Surrogate-model predictions

| crystal | space group | system | theory | remark | result |
|---|---|---|---|---|---|
| HfO2 | Pca21 | 1NN complex of a single W atom replacing Hf with Li at a site normally held by Hf | ML-predicted HSE06 | - | binding energy of the -2 complex 0.86 eV |
| C | Fd-3m | single Sn atom replacing C paired with a single Ti atom replacing C at nearest-neighbour distance | ML-predicted HSE06 | shallow levels aren't counted | E_C − ε(0/-1) 1.24 eV |
| BAs | - | Zr_B + V_B complex, q = -1, zinc-blende | surrogate HSE06 | - | diffusion barrier 3.93 eV |
| α-quartz SiO2 | - | interstitial Al atoms in charge state -1 | ML-r2SCAN | - | hopping barrier for long-range diffusion 1.48 eV |
| zinc-blende GaSb | - | N on Sb's site next to Ti on Ga's site | ML-predicted HSE06 | - | binding energy for all-neutral constituents 0.28 eV |
| 2H-MoS2 | P63/mmc | B_Mo-C_S pair | estimated HSE06 | - | binding energy with the Fermi level at the valence band's top 1.13 eV |
| ZnSe | F-43m | substitutional Te on the Se sublattice diffusing with a Se vacancy, q = 0, zinc-blende | estimated HSE06 | - | long-range migration barrier 2.46 eV |
| rutile GeO2 | - | mobile interstitial In in the +3 charge state | ML-predicted r2SCAN | - | energy barrier for diffusion (excluding formation) 0.68 eV |
| wurtzite AlN | - | nearest-neighbor pair of substitutional tin on the aluminum sublattice and hafnium on the aluminum site | estimated HSE06 | shallow levels aren't counted | thermodynamic +2/0 level above the valence band 3.67 eV |
| 2H-WSe2 | - | Li substituting for W as a nearest neighbour of a single Sr atom replacing W | estimated HSE06 | - | binding energy of the pair in charge state -2 1.74 eV |
| tetragonal SnO | - | nearest-neighbor pair of substitutional C on the Sn sublattice and C substituting for O | estimated HSE06 | - | binding energy for E_F pinned at mid-gap 1.91 eV |
| bixbyite In2O3 | Ia-3 | nearest-neighbour pair of an interstitial F atom and one Sc atom in place of a host In atom | ML-predicted HSE06 | shallow levels aren't counted | transition level above valence band (+1/0) 0.49 eV |
| sapphire (Al2O3) | - | Y in place of one Al atom beside S in place of one O atom | ML-predicted HSE06 | shallow levels aren't counted | +2/+1 level, VBM-referenced 1.84 eV |
| zinc-blende GaAs | - | F on the As sublattice with the Cu_i defect as its nearest neighbour | surrogate HSE06 | - | reaction energy gain for F_As(0) + Cu_i(+1) → F_As–Cu_i(+1) 0.83 eV |
| CaF2 | Fm-3m | Si(i) carrying total charge +4, fluorite-type | ML-estimated r2SCAN | - | hopping barrier for long-range diffusion 2.4 eV |
| β-Si3N4 | - | Fe on the Si sublattice directly beside C substituting for Si | ML-predicted HSE06 | shallow levels aren't counted | transition level above valence band (-1/-2) 3.71 eV |